Within ML-r2SCAN+rVV10, In2S5 (I4/m) is found to have a Debye temperature from the first moment of the phonon density of states of 383 K.
Zn$_{2}$SnGeN$_{4}$ (Pmn2$_{1}$) was studied in ML-DFT-r2SCAN, where its Debye temperature from the first moment of the phonon density of states equals 738 K.